Machine-learning estimates, not calculations

rhombohedral PtCoO2(01-12)/rhombohedral Ni3Se2(10-11) interface
functional: estimated r2SCAN+rVV10
W_sep: 1.55 J/m²

cubic Ag(100)/rhombohedral PdCoO2(0001) interface
functional: estimated r2SCAN+rVV10
W_sep: 3.23 J/m²

P4/nmm LaOBr(001) on R3m GeTe(11-20)
functional: estimated r2SCAN+rVV10
W_sep: 0.29 J/m²

tetragonal Ti5Si4(001)/cubic Ca(111) interface
functional: estimated r2SCAN+rVV10
W_sep: 2 J/m²

hexagonal Mg(10-10)/monoclinic CuAl(10-1) interface
functional: estimated r2SCAN+rVV10
W_sep: 1.84 J/m²

Imma Zn2SnO4(101) [spinel (111)] on P-3m1 CaO2H2(0001)
functional: estimated r2SCAN+rVV10
W_sep: 1 J/m²

Pm-3m YAg(110) on F-43m GaN(110)
functional: estimated r2SCAN+rVV10
remark: this method failed a lab check: work of separation
W_sep: 2.36 J/m²

Cmce Ga(111) on P6/mmm YCu5(11-21)
functional: estimated r2SCAN+rVV10
W_sep: 2.68 J/m²

hexagonal TaB2(10-12)/rhombohedral Ca2PI(10-14) interface
functional: estimated r2SCAN+rVV10
remark: this method failed a lab check: work of separation
W_sep: 1.59 J/m²

cubic Pt(111)/rhombohedral Ca2PI(0001) interface
functional: estimated r2SCAN+rVV10
remark: this method failed a lab check: work of separation
W_sep: 0.68 J/m²

RuAl(110) in contact with Li2SiO3(100) (lithium metasilicate structure)
functional: estimated r2SCAN+rVV10
remark: this method failed a lab check: a work of adhesion's change between two substrates
W_sep: 0.67 J/m²

Pm-3m MgAu(111) on P63mc PbI2(0001)
functional: estimated r2SCAN+rVV10
remark: this method failed a lab check: work of separation
W_sep: 0.35 J/m²

orthorhombic Ag2BaSnSe4(010)/hexagonal Na3P(0001) interface
functional: estimated r2SCAN+rVV10
W_sep: 0.37 J/m²

cubic PrHg(110)/rhombohedral KPrO2(10-14) interface
functional: estimated r2SCAN+rVV10
remark: this method failed a lab check: work of separation
W_sep: 0.71 J/m²

cubic Ca3SnO(110)/cubic CuI(110) interface
functional: estimated r2SCAN+rVV10
W_sep: 0.88 J/m²

hexagonal Er(0001)/cubic LaPb3(111) interface
functional: estimated r2SCAN+rVV10
W_sep: 2.1 J/m²

cubic TiCoSb(110)/monoclinic As2S3(010) interface
functional: estimated r2SCAN+rVV10
W_sep: 1.52 J/m²

tetragonal InBi(102)/tetragonal AgGaTe2(110) interface
functional: estimated r2SCAN+rVV10
remark: this method failed a lab check: work of separation
W_sep: 0.43 J/m²

cubic TbMg(100)/hexagonal ZrB2(0001) interface
functional: estimated r2SCAN+rVV10
W_sep: 4.04 J/m²

orthorhombic BaI2(101)/monoclinic ScTaO4(010) interface
functional: estimated r2SCAN+rVV10
W_sep: 0.63 J/m²

cubic SrHg(111)/rhombohedral Bi2Se3(0001) interface
functional: estimated r2SCAN+rVV10
remark: this method failed a lab check: work of separation
W_sep: 1.36 J/m²

Ni(001) on C-ended WC(0001) (tungsten carbide structure)
functional: estimated r2SCAN+rVV10
remark: this method has passed no lab check, and failed one on pairs that react
W_sep: 6.43 J/m²

P42/nmc Nb4O5(100) on P-31m CdAs2O6(10-11)
functional: estimated r2SCAN+rVV10
remark: this method failed a lab check: work of separation
W_sep: 3.64 J/m²

monoclinic Nb2O5(001)/monoclinic Y2GeO5(20-1) interface
functional: estimated r2SCAN+rVV10
W_sep: 1.92 J/m²

cubic HfN(100)/cubic Si(100) interface
functional: estimated r2SCAN+rVV10
remark: this method failed a lab check: work of separation
W_sep: 2.45 J/m²

Sr(111) on AlN(10−10) (wurtzite structure)
functional: estimated r2SCAN+rVV10
remark: this method failed its lab check
W_sep: 1.56 J/m²

Cmce Ba5Sb4(201) on F-43m YNiSb(110)
functional: estimated r2SCAN+rVV10
W_sep: 1.56 J/m²

F-43m CuCl(111)A on P63/mmc BaAgP(0001)
functional: estimated r2SCAN+rVV10
W_sep: 0.63 J/m²

P4/mmm FePt(001) on P-3m1 Sm2O2S(01-11)
functional: estimated r2SCAN+rVV10
remark: this method failed a lab check: work of separation
W_sep: 2.13 J/m²

Fm-3m HfC(100) on P42/mnm SnO2(110)
functional: estimated r2SCAN+rVV10
remark: this method failed a lab check: work of separation
W_sep: 1.53 J/m²

Fm-3m LaMg3(100) on P-3m1 Ge2Sb2Te5(0001)
functional: estimated r2SCAN+rVV10
remark: this method failed a lab check: work of separation
W_sep: 1.88 J/m²

P-3m1 Sc2C(0001) on Pca21 CoAsS(010)
functional: estimated r2SCAN+rVV10
remark: this method failed a lab check: work of separation
W_sep: 3.22 J/m²